Mg2Co5Si (magnesium cobalt silicide) (Pbam, no. 55), (001) surface | ML-RPBE | ΔE_H (RPBE) -0.54 eV
W9Mo2GaGd6LiO44 (P-1, no. 2), Au substituting for Li | ML-DD-RSH-CAM (remark: further charges may be stable) | ε(0/+) − Ev 4.15 eV